Calculated results with some random noise added

We ran approximate HSE06 on Re on the Mo site beside C at a S site in bulk 2H-MoS2 (remark: the donor level of Re_Mo is probably too deep) and found that its binding energy, neutral complex from neutral partners is 1.26 eV.
We ran approximate HSE06 on substitutional La on the Al site and a single Ca atom replacing Al on neighbouring sites in alpha-Al2O3 in R-3c and found that its pair binding energy for a Fermi level at the conduction band's bottom is 0.03 eV.
When F on O's site next to S on O's site in β-Ga2O3 in C2/m is calculated with approximate HSE06 (remark: the host may rearrange around F_O–S_O(+5); F_O–S_O(+5) may not be converged; S_O(+4) may not be converged; the host may rearrange around S_O(+4)), the energy lowering upon pairing, F_O(+1) + S_O(+4) → F_O–S_O(+5) is -0.83 eV.
When the nearest-neighbour configuration of substitutional Al on the Ge site and N occupying one Ge site in diamond-cubic Ge in Fd-3m is calculated with approximate HSE06, the binding energy (positive if they attract) (Al_Ge(-1) + N_Ge(-1) → Al_Ge–N_Ge(-2)) is 0.53 eV.
When interstitial H next to interstitial N in wurtzite AlN is calculated with approximate HSE06, the fixed-charge binding energy for H_i(+1) + N_i(0) → H_i–N_i(+1) is 2 eV.
When Li at an interstitial site and C occupying one As site on neighbouring sites in zinc-blende GaAs in F-43m is calculated with approximate HSE06, the binding energy for E_F pinned at mid-gap is 0.32 eV.
We ran approximate HSE06 on N at a P site beside Cd replacing an In atom in zinc-blende InP and found that its defect-pair binding energy for Cd_In(-1) + N_P(0) → Cd_In–N_P(-1) is 0.57 eV.
We ran approximate HSE06 on a nearest-neighbor pair of Ti substituting for Zr and a F_O substitution in monoclinic ZrO2 and found that its reaction energy gain for F_O(+1) + Ti_Zr(-1) → F_O–Ti_Zr(0) is 0.43 eV.
When an Al_Ga substitution paired with an As_N substitution in wurtzite GaN is calculated with approximate HSE06, the binding energy of the complex formed via Al_Ga(0) + As_N(+1) → Al_Ga–As_N(+1) is 0.14 eV.
When the V_O-V_O pair in bixbyite Sc2O3 is calculated with approximate HSE06, the charge-conserving binding energy for v_O(+1) + v_O(+1) → v_O–v_O(+2) is -0.52 eV.
When Si at a site normally held by La immediately neighbouring the V_O defect in hexagonal La2O3 in P-3m1 is calculated with approximate HSE06, the binding energy (positive if they attract) (between neutral defects) is 0.93 eV.
When the P_Si substitutional defect in the first coordination shell of P on the Si sublattice in silicon is calculated with approximate HSE06, the binding energy (positive if they attract) (P_Si(+1) + P_Si(+1) + e⁻ → P_Si–P_Si(+1)) is -0.37 eV.